# Machine-learning estimates for real and hypothetical materials (not first-principles results)

Si0.65Y0.29Sc0.06Ox glass by ML-hybrid DFT (HSE06) (remark: a learned potential made the glass) -> predicted gap with tail states 5.82 eV
copper(II) sulfide (0001) on top of RbHoO2(10-14) by ML-r2SCAN+rVV10 with HSE06 band edges (remark: this method failed a lab check; 4f levels left out) -> electron barrier 2.39 eV
R-3m Ti5Al2C3(0001) on R-3c CaCO3(10-14) by ML-r2SCAN+rVV10 (remark: this method failed a lab check) -> work of separation 1.68 J/m²
amorphous Ti0.5La0.5O1.5N0.17 on GaSb by ML-r2SCAN with hybrid band edges (remark: a learned potential made the glass; this method failed a lab check) -> electron barrier 1.64 eV
Bi3CdCa6Sr2Sb3 [No. 36] by ML-r2SCAN+rVV10 -> shear modulus 23.2 GPa
Mg5TeSe4 [I-4m2] by ML-DFT (r2SCAN) -> hole mass 1.11 m_e
C12K8Br2N2O2Se [Pc] by ML-r2SCAN+rVV10 -> mean electron mass 2.70 m_e
KPaS3 [C222] by ML-r2SCAN+rVV10 -> mean electron mass 8.4 m_e